# ML estimates for known or invented materials (not simulated directly)

aluminum silicon lanthanum oxide glass (Al0.53Si0.33La0.14O1.665)
functional: an ML model of a learned potential
density (d): 3.23 g/cc

lanthanum hafnium strontium scandium oxide glass (La0.45Hf0.43Sr0.07Sc0.05O1.68)
functional: ML-r²SCAN
remark: a learned potential made the glass
static dielectric constant: 21.4

SrBaO2 [I41/amd], native Sr interstitial, under the most favorable growth conditions for the defect
functional: ML-r2SCAN with HSE06 band edges
remark: further charges may be stable
formation energy with the Fermi level at midgap: 2.11 eV

Ca2ScV6NiO20 [I41/a]
functional: ML-r2SCAN+U
hole effective mass m_p*: 8.1 m_e

In0.1875Al0.375Ga0.4375As/Zn0.1875Mg0.8125S on GaAs(001)
functional: ML-HSE06 + SOC
remark: this method failed a lab check
VBO (In0.1875Al0.375Ga0.4375As − Zn0.1875Mg0.8125S): 2.27 eV

aluminum tellurium titanium oxide glass (Al0.46Te0.36Ti0.18O1.77)
functional: ML-r2SCAN+rVV10
remark: a learned potential made the glass
per-atom formation energy: -2.40 eV atom⁻¹

ZrC(100)/1L WSSe (Se side down)
functional: ML-r2SCAN+rVV10 with HSE06 band edges
remark: this method failed a lab check
Φ_Bn: 0.66 eV

zinc tin gallium oxide glass (Zn0.59Sn0.3Ga0.11O1.355)
functional: ML-r2SCAN+rVV10
remark: a learned potential made the glass
Young modulus: 110 GPa

Ba3Ni2Tc6 [I4/mmm], (001) surface plane
functional: ML-RPBE
RPBE adsorption energy of O: -0.99 eV

SrAg6Ga2 [P4/mmm], neutral Sr vacancy, Sr-rich
functional: ML-r²SCAN
formation energy: 3.41 eV

BaZnS2 [Pnma]
functional: ML-r2SCAN+rVV10
remark: without LO-TO splitting
maximum zone-center phonon frequency (no LO-TO splitting): 379 cm⁻¹

Ni3Pt2Ga2 [Ibam], (110) surface
functional: ML-r²SCAN
WF: 4.83 eV